magnesium orthotitanate (Mg2TiO4) [#55], Nb incorporated on the Ti sublattice by ML-r²SCAN with HSE06 band edges (remark: further charges may be stable) → (+/0) charge transition level above the VBM 3.62 eV
Cd4SeTe3 [#44], Te self-interstitial by ML-hybrid DFT (HSE06) (remark: further charges may be stable) → (+/0) charge transition level above the VBM 0.28 eV
MgGa2SiAs4 [I-42m], Al on Mg's site by ML-hybrid DFT (HSE06) (remark: further charges may be stable) → (+/0) charge transition level above the VBM 1.59 eV
FrCs4CeHg2S6 [R-3m], Cr on Fr's site by ML-DD-RSH-CAM (remark: further charges may be stable) → (+/0) charge transition level above the VBM 2.04 eV
Ca2TiO4 [P4322], Ti vacancy by ML-hybrid DFT (HSE06) (remark: further charges may be stable) → (+/0) charge transition level above the VBM 1.33 eV
As3La2P3Y4 [#1], P self-interstitial by ML-r²SCAN with HSE06 band edges (remark: further charges may be stable) → (+/0) charge transition level above the VBM 0.21 eV
Cs2O5SrW [#44], vacant O site by ML-DD-RSH-CAM (remark: further charges may be stable) → (+/0) charge transition level above the VBM 5.28 eV
yttrium niobate (YNbO4) [#88], Mn incorporated on the Y sublattice by ML-hybrid DFT (HSE06) (remark: further charges may be stable) → (+/0) charge transition level above the VBM 1.19 eV
La2Zr2O7 [Fd-3m], Ta on Zr's site by ML-r²SCAN with HSE06 band edges (remark: further charges may be stable) → (+/0) charge transition level above the VBM 4.59 eV
lead(II) oxide (PbO) [#57], Er incorporated on the Pb sublattice by ML-hybrid DFT (HSE06) (remark: further charges may be stable; 4f levels left out) → (+/0) charge transition level above the VBM 3.02 eV
Lu3O6Sc [#12], W incorporated on the Sc sublattice by ML-r²SCAN with HSE06 band edges (remark: further charges may be stable) → (+/0) charge transition level above the VBM 3.99 eV
BeSc2GaZrN5 [P21/c], Al on Be's site by ML-hybrid DFT (HSE06) (remark: further charges may be stable) → (+/0) charge transition level above the VBM 2.06 eV
vanadium pentoxide (V2O5) [#9], H interstitial defect by ML-hybrid DFT (HSE06) (remark: further charges may be stable) → (+/0) charge transition level above the VBM 2.42 eV
F5GaIn2 [#15], Sn incorporated on the In sublattice by ML-r²SCAN+rVV10 with HSE06 band edges (remark: further charges may be stable) → (+/0) charge transition level above the VBM 2.01 eV
As4Mg2SiSn [#31], vacant As site by ML-r²SCAN with HSE06 band edges (remark: further charges may be stable) → (+/0) charge transition level above the VBM 0.67 eV
Mg2VN3 [C2/m], interstitial Mg by ML-hybrid DFT (HSE06) (remark: further charges may be stable) → (+/0) charge transition level above the VBM 1.32 eV
lutetium tantalate (LuTaO4) [#13], Zr incorporated on the Lu sublattice by ML-r²SCAN with HSE06 band edges (remark: further charges may be stable) → (+/0) charge transition level above the VBM 4.90 eV
As4BeMgSn2 [#82], Co incorporated on the Mg sublattice by ML-hybrid DFT (HSE06) (remark: further charges may be stable) → (+/0) charge transition level above the VBM 0.01 eV
N2ThZn [#62], Zn self-interstitial by ML-r²SCAN with HSE06 band edges (remark: further charges may be stable) → (+/0) charge transition level above the VBM 1.91 eV
Cu2Se3Si [#9], Mn incorporated on the Cu sublattice by ML-r²SCAN with HSE06 band edges (remark: further charges may be stable) → (+/0) charge transition level above the VBM 1.30 eV
N2NaSb [#33], vacant N site by ML-DD-RSH-CAM (remark: further charges may be stable) → (+/0) charge transition level above the VBM 2.48 eV
RbHfF5 [Cmce], Sr on Rb's site by ML-hybrid DFT (HSE06) (remark: further charges may be stable) → (+/0) charge transition level above the VBM 7.98 eV
Be3ScN3 [P63/mmc], Sc on Be's site by ML-r²SCAN with HSE06 band edges (remark: further charges may be stable) → (+/0) charge transition level above the VBM 2.39 eV
Al4Bi3As [I-42m], O on As's site by ML-r²SCAN+rVV10 with HSE06 band edges (remark: further charges may be stable) → (+/0) charge transition level above the VBM 0.42 eV